Surrogate-model predictions

SiC, Ru_i^0, 3C
functional: estimated r2SCAN
migration enthalpy: 2.27 eV